Surrogate-model predictions

PrOCl(001) on top of PdS₂(001) by surrogate r2SCAN+rVV10 => work of separation (WoS) 0.37 J m-2
tetragonal YSi₂(103) on top of Nb(110) by surrogate r2SCAN+rVV10 => work of separation (WoS) 3.6 J m-2
C2/m Pt3Si(11-1) on Fm-3m Pt(100) by surrogate r2SCAN+rVV10 => work of separation (WoS) 3.91 J m-2
Ir₂P(110) on top of NiSi₂(111) by surrogate r2SCAN+rVV10 => work of separation (WoS) 3.04 J m-2
Ni₅Ge₃(100) on top of Ta₅B₆(010) by surrogate r2SCAN+rVV10 => work of separation (WoS) 5.16 J m-2
HfGe₂(010) on top of InAs(100) by surrogate r2SCAN+rVV10 (remark: this method failed a lab check: work of separation) => work of separation (WoS) 1.74 J m-2
Pd₄Se(100) on top of MgMoN₂(101̄0) by surrogate r2SCAN+rVV10 (remark: this method failed a lab check: work of separation) => work of separation (WoS) 2.35 J m-2
Be(0001) on Mo5Si3(101) (W5Si3 structure) by surrogate r2SCAN+rVV10 (remark: this method has passed no lab check, and failed one on pairs that react) => interfacial cleavage energy 3.44 J m-2
Rb₂HgO₂(001) on top of MgO(100) by surrogate r2SCAN+rVV10 => work of separation (WoS) 0.41 J m-2
TaB₂(101̄1) on top of Ni₃Se₂(011̄2) by surrogate r2SCAN+rVV10 => work of separation (WoS) 1.47 J m-2
Ir₂P(110) on top of ScAuSn(110) by surrogate r2SCAN+rVV10 (remark: this method failed a lab check: work of separation) => work of separation (WoS) 3.22 J m-2
Fm-3m Pd(111) on Cmcm SrSn(001) by surrogate r2SCAN+rVV10 => work of separation (WoS) 2.56 J m-2
BaCu₂Se₂(001) on top of AlSb(110) by surrogate r2SCAN+rVV10 => work of separation (WoS) 0.97 J m-2
P-421c Pd4S(110) on Pnma PtSi(011) by surrogate r2SCAN+rVV10 => work of separation (WoS) 3.7 J m-2
MgPd(110) on top of Mo₂N(101) by surrogate r2SCAN+rVV10 => work of separation (WoS) 3.26 J m-2
Ir₂P(100) on top of SrCu₂O₂(100) by surrogate r2SCAN+rVV10 (remark: this method failed a lab check: work of separation) => work of separation (WoS) 2.12 J m-2